Surrogate-model predictions

## P-6m2 MoP(0001) on Pmmn Cu3Al(001)
ML-predicted r2SCAN+rVV10 results
ideal work of separation (W_sep): 3.9 J/m2

## I4/mmm Hf₃Te₂(001) on top of Pnma CoB(110)
ML-predicted r2SCAN+rVV10 results
ideal work of separation (W_sep): 0.9 J/m2

## P6₃/mmc Sm(0001) on top of C2/m NbSb₂(101̄)
ML-predicted r2SCAN+rVV10 results
ideal work of separation (W_sep): 2.2 J/m2

## MoSi-terminated Mo₃Si(001)–Al(001) interface
ML-predicted r2SCAN+rVV10 results
remark: this method has passed no lab check, and failed one on pairs that react
separation work: 3 J/m2

## Pm3̄m LaCd(100) on top of Pm3̄n Cr₃Si(100)
ML-predicted r2SCAN+rVV10 results
ideal work of separation (W_sep): 3 J/m2

## Fm3̄m Ag(111) on top of R3̄c AlF₃(101̄4)
ML-predicted r2SCAN+rVV10 results
remark: this method failed a lab check: work of separation
ideal work of separation (W_sep): 0.3 J/m2

## Pbca ZnSb(100) on top of Pnma Sn₂S₃(101)
ML-predicted r2SCAN+rVV10 results
ideal work of separation (W_sep): 0.2 J/m2

## P6̄m2 GaSe(0001) on top of Pmn2₁ Cu₂CdSiS₄(010)
ML-predicted r2SCAN+rVV10 results
ideal work of separation (W_sep): 0.3 J/m2